formula & symmetry & case & theory & remark & (0/-1) acceptor level above the valence band [eV] \\
\hline
SrSc$_2$F$_8$ & #3 & missing scandium atom & ML-DFT-HSE06 & further charges may be stable & 2.05 \\
LiBH4 & P42/nmc & Mg on Li's site & ML-DFT-HSE06 & further charges may be stable & 7.06 \\
CaB$_4$Se$_7$ & #31 & missing selenium atom & ML-DFT-HSE06 & further charges may be stable & 1.65 \\
Li4GeO4 & Cmcm & Al on Ge's site & ML-DFT-HSE06 & further charges may be stable & 1.50 \\
kesterite silver zinc tin sulfide & - & missing silver atom & ML-DFT-HSE06 & further charges may be stable & 0.06 \\
In$_7$GaP$_8$ & #216 & palladium at the phosphorus position & ML-r2SCAN+rVV10 with HSE06 band edges & further charges may be stable & 0.87 \\
AgGa$_2$SbS$_2$ & #119 & oxygen at the antimony position & ML-r2SCAN+rVV10 with HSE06 band edges & further charges may be stable & 0.60 \\
In4AsP3 & P-43m & N on P's site & ML-r2SCAN+rVV10 with HSE06 band edges & further charges may be stable & 1.49 \\
CsTbZnSe$_3$ & #63 & arsenic at the selenium position & ML-r2SCAN+rVV10 with HSE06 band edges & further charges may be stable; 4f levels left out & 0.86 \\
Nb3SBr7 & P3m1 & interstitial H & ML-r2SCAN+rVV10 with HSE06 band edges & further charges may be stable & 1.32 \\
ZnThF$_6$ & #166 & missing fluorine atom & ML-r2SCAN with HSE06 band edges & further charges may be stable & 6.32 \\
gallium(III) phosphide & #186 & manganese at the gallium position & ML-r2SCAN with HSE06 band edges & further charges may be stable & 0.39 \\
MgSn$_2$O$_5$ & #63 & iron at the tin position & ML-DFT-HSE06 & further charges may be stable & 1.48 \\
GaAl$_3$N$_4$ & #6 & magnesium at the gallium position & ML-DFT-HSE06 & further charges may be stable & 0.64 \\
InAl$_3$N$_4$ & #8 & tin at the indium position & ML-DFT-HSE06 & further charges may be stable & 3.60 \\
Be$_4$SiN$_4$ & #215 & silicon-on-beryllium antisite defect & ML-DFT-HSE06 & further charges may be stable & 4.42 \\
PdSe2O5 & C2/c & La on O's site & ML-DFT-HSE06 & further charges may be stable & 2.00 \\
AgAl$_3$Sb$_2$Se$_2$ & #4 & antimony-on-selenium antisite defect & ML-DFT-HSE06 & further charges may be stable & 0.63 \\
KCa$_4$(BO$_3$)$_3$ & #40 & nitrogen at the oxygen position & ML-r2SCAN with HSE06 band edges & further charges may be stable & 2.52 \\
Sc$_2$TeS$_2$ & #71 & iron at the scandium position & ML-DFT-HSE06 & further charges may be stable & 0.47 \\
sodium selenide & #225 & fluorine at the selenium position & ML-r2SCAN+rVV10 with HSE06 band edges & further charges may be stable & 3.19 \\
BiInTe$_3$ & #36 & fluorine at the tellurium position & ML-r2SCAN+rVV10 with HSE06 band edges & further charges may be stable & 0.76 \\
Sr$_3$InRhO$_6$ & #167 & magnesium at the indium position & ML-r2SCAN with HSE06 band edges & further charges may be stable & 1.01 \\
KNa$_2$BO$_3$ & #59 & nitrogen at the oxygen position & ML-DFT-HSE06 & further charges may be stable & 3.17 \\
Cu$_2$P$_2$O$_7$·2H$_2$O & #2 & holmium at the copper position & ML-DD-RSH-CAM & further charges may be stable; 4f levels left out & 5.73 \\
KSmS2 & R-3m & Sm on S's site & ML-r2SCAN+rVV10 with HSE06 band edges & further charges may be stable; 4f levels left out & 2.99 \\
barium monoaluminate & #12 & rubidium at the barium position & ML-r2SCAN+rVV10 with HSE06 band edges & further charges may be stable & 1.40 \\
NaZn2AlS4 & I-42m & Na on Zn's site & ML-r2SCAN with HSE06 band edges & further charges may be stable & 0.82 \\
In$_7$AlP$_8$ & #216 & interstitial phosphorus & ML-r2SCAN+rVV10 with HSE06 band edges & further charges may be stable & 1.22 \\
CuSi$_2$P$_3$ & #9 & aluminum at the silicon position & ML-r2SCAN with HSE06 band edges & further charges may be stable & 0.03 \\
Bi$_3$AsTe$_3$ & #11 & carbon at the arsenic position & ML-DD-RSH-CAM & further charges may be stable & 0.00 \\
grossite CA2 & - & magnesium at the aluminum position & ML-DFT-HSE06 & further charges may be stable & 0.93 \\